Predictions of a model fitted to DFT for real and hypothetical materials (not first-principles results).

RbTlAl2Cl8 in Fm-3m, No. 225 / ML-hybrid DFT (HSE06) / predicted band gap: 6.08 eV
amorphous aluminum tantalum silicon oxide (Al0.5Ta0.43Si0.07O1.965) / ML-DFT (r2SCAN) (remark: a learned potential made the glass) / predicted band gap including tail states: 3.79 eV
LaLuO3–Ba0.5Ca0.5ZrO3 heterointerface, pseudomorphic on BiInO3(001) / an ML model of a dielectric-dependent hybrid + SOC (remark: this method failed a lab check) / barrier height for electrons going from LaLuO3 to Ba0.5Ca0.5ZrO3: -1.99 eV
cubic TaC (100) on top of orthorhombic MgSiN2 (010) / ML-r2SCAN+rVV10 (remark: this method failed a lab check) / ideal work of separation: 1.67 J/m2